Estimates, from a fitted model

For each compound: ML-estimated volume per atom [Å³ per atom]; ML-estimated formation energy [eV/atom]; ML-estimated incompressibility [GPa]; ML-estimated melting point [K]
Li3Ca2NdAg8Sb6, 22.6 -0.48 55 1193
La3NiBr3, 30.4 -1.49 33 1155
Pr2O2CN2, 15.76 -2.28 110 1911
Tb3FeCrS7, 20.0 -1.74 76 1676
CaZnO2, 12.37 -2.52 110 1925
Ca2MnMoO6, 11.94 -2.67 140 1737
BeAlGeO4(OH), 9.14 -2.52 140 1520
K2Mn3H4As4O12 (R-3m), 13.61 -1.59 42 924
SrTbFeCuO5, 12.22 -2.49 120 1772
Cs2Li4Ni2O5, 14.73 -1.66 45 1181
C9SeBrNF5, 14.42 -0.42 11 536
TmGa3B4O12, 9.43 -2.71 180 1538
Sr3Sc2Br2O5, 17.56 -3.35 77 1884
Co4Ir7Ge6, 13.45 -0.25 230 1433
NaDyP4O12, 12.84 -2.77 59 1205
CaZnVHO5, 11.35 -2.34 80 1220
YbCrAs3, 18.99 -0.66 90 1306
NaZn2BO3F2, 12.56 -2.44 49 1138
Hf1.8Zr0.2Ru, 18.96 -0.54 160 2099
Zr4.9Ni0.1CuBi3, 22.0 -0.54 100 1749
CsCd(ClO2)3 (R3), 18.37 -0.59 22 589
CuReH4Na4N2O4, 12.09 -1.03 35 815
Sr2In2Se5, 28.8 -1.38 41 1264
VNi7 (Fm-3m), 11.03 -0.10 200 1554